Estimated by a model fitted to DFT

{"compound": "3C-CSi", "system": "defect pair of a N-for-C substitution and a Sb-for-C substitution", "method": "ML-predicted HSE06 hybrid DFT", "remark": "shallow levels aren't counted", "(2+/+) double donor level above the valence band [eV]": 2.05}
{"compound": "C", "space_group": "Fd-3m", "system": "Te on C's site next to interstitial Cl", "method": "ML-estimated HSE06 hybrid DFT", "association energy (Te_C•• + Clᵢ× ⇌ (Te_C–Clᵢ)••, positive = bound) [eV]": 0.31}
{"compound": "wurtzite OZn", "space_group": "P6₃mc", "system": "defect pair of a Ti-for-Zn substitution and the Li interstitial", "method": "estimated HSE06 hybrid DFT", "remark": "shallow levels aren't counted", "(2+/+) double donor level above the valence band [eV]": 2.33}
{"compound": "O₂Si", "space_group": "P3₂21", "system": "diffusion of interstitial Be, α-quartz, q = 0", "method": "ML-estimated r2SCAN meta-GGA", "migration barrier [eV]": 1.4}
{"compound": "bixbyite In2O3", "space_group": "Ia-3", "system": "Hf on In's site next to P on In's site", "method": "ML-predicted HSE06 hybrid DFT", "association energy (Hf_In• + P_In× ⇌ (Hf_In–P_In)•, positive = bound) [eV]": 0.37}
{"compound": "B1 MgO", "system": "defect pair of a Sn-for-Mg substitution and the O vacancy", "method": "ML-HSE06 hybrid DFT", "association energy (Sn_Mg•• + V_O• ⇌ (Sn_Mg–V_O)•••, positive = bound) [eV]": -0.73}
{"compound": "zircon-type HfO₄Si", "system": "defect pair of a C-for-O substitution and the K interstitial", "method": "ML-HSE06 hybrid DFT", "association energy (C_O•••• + Kᵢ• ⇌ (C_O–Kᵢ)•••••, positive = bound) [eV]": -0.7}
{"compound": "Al", "space_group": "Fm3̄m", "system": "migration of the B_Al–V_Al pair, fcc", "method": "ML-estimated r2SCAN meta-GGA", "migration barrier [eV]": 1.29}
{"compound": "tetragonal O₃SrTi", "system": "defect pair of a C-for-Sr substitution and a Cd-for-Ti substitution", "method": "ML-estimated HSE06 hybrid DFT", "remark": "shallow levels aren't counted", "(2+/0) transition level above the valence band [eV]": 0.79}
{"compound": "zinc-blende GeSi", "space_group": "F4̄3m", "system": "defect pair of an O-for-Ge substitution and a P-for-Si substitution, long-range-ordered alloy", "method": "estimated HSE06 hybrid DFT", "remark": "shallow levels aren't counted", "(0/−) acceptor level above the valence band [eV]": 0.78}
{"compound": "Cu₂O", "space_group": "Pn3̄m", "system": "diffusion of interstitial N, cuprite, q = +1", "method": "ML-predicted r2SCAN meta-GGA", "migration barrier [eV]": 1.12}
{"compound": "HfZrO4", "space_group": "Pc", "system": "Al on Hf's site next to P on Hf's site, an ordered alloy", "method": "estimated HSE06 hybrid DFT", "association energy (Al_Hf′ + P_Hf′′′ ⇌ (Al_Hf–P_Hf)′′′′, positive = bound) [eV]": 0.13}
{"compound": "ZnSe", "space_group": "F-43m", "system": "F migration by the vacancy mechanism, zinc-blende, on Se's site, paired with a vacancy of Se, charge +1", "method": "ML-predicted r2SCAN meta-GGA", "migration barrier [eV]": 2.23}
{"compound": "cubic InP", "space_group": "F4̄3m", "system": "defect pair of a F-for-P substitution and the P vacancy", "method": "estimated HSE06 hybrid DFT", "association energy (F_P× + V_P′ ⇌ (F_P–V_P)′, positive = bound) [eV]": 0.75}
{"compound": "diamond-cubic Ge", "space_group": "Fd3̄m", "system": "defect pair of substitutional In and the Mn interstitial", "method": "ML-estimated HSE06 hybrid DFT", "association energy (In_Ge′ + Mnᵢ• ⇌ (In_Ge–Mnᵢ)×, positive = bound) [eV]": 0.55}
{"compound": "anatase O₂Ti", "system": "defect pair of a Nb-for-Ti substitution and the Cr interstitial", "method": "surrogate HSE06 hybrid DFT", "association energy (Nb_Ti• + Crᵢ•••• ⇌ (Nb_Ti–Crᵢ)•••••, positive = bound) [eV]": -0.25}
{"compound": "monoclinic O₂Zr", "system": "defect pair of a P-for-Zr substitution and a Sb-for-Zr substitution", "method": "ML-HSE06 hybrid DFT", "remark": "shallow levels aren't counted", "(2−/4−) transition level above the valence band [eV]": 5.02}
{"compound": "molybdenite (MoS₂)", "space_group": "P6₃/mmc", "system": "defect pair of an In-for-Mo substitution and the K interstitial", "method": "ML-predicted HSE06 hybrid DFT", "remark": "shallow levels aren't counted", "(0/−) acceptor level above the valence band [eV]": 0.16}
{"compound": "diamond cubic Si", "space_group": "Fd3̄m", "system": "defect pair of substitutional La and substitutional P", "method": "surrogate HSE06 hybrid DFT", "remark": "shallow levels aren't counted", "(2+/+) double donor level above the valence band [eV]": 0.16}
{"compound": "Se₂W", "space_group": "P6₃/mmc", "system": "diffusion of interstitial Ti, bulk 2H, q = +1", "method": "ML-r2SCAN meta-GGA", "migration barrier [eV]": 1.56}
{"compound": "GaInO₄Zn", "space_group": "P2/m", "system": "defect pair of a La-for-Ga substitution and a Na-for-In substitution, long-range-ordered alloy", "method": "ML-predicted HSE06 hybrid DFT", "association energy (La_Ga× + Na_In× ⇌ (La_Ga–Na_In)×, positive = bound) [eV]": 0.58}
{"compound": "zinc-blende AsGa", "system": "defect pair of a B-for-Ga substitution and a Nb-for-Ga substitution", "method": "surrogate HSE06 hybrid DFT", "association energy (Fermi energy at mid-gap, positive = bound) [eV]": 0.03}
{"compound": "rutile O₂Sn", "system": "defect pair of an Y-for-Sn substitution and the C interstitial", "method": "estimated HSE06 hybrid DFT", "association energy (neutral defects, positive = bound) [eV]": 2.93}
{"compound": "HfO2", "space_group": "Pca21", "system": "Fe migration by the interstitial mechanism, polar orthorhombic, charge +3", "method": "ML-estimated r2SCAN meta-GGA", "migration barrier [eV]": 2.89}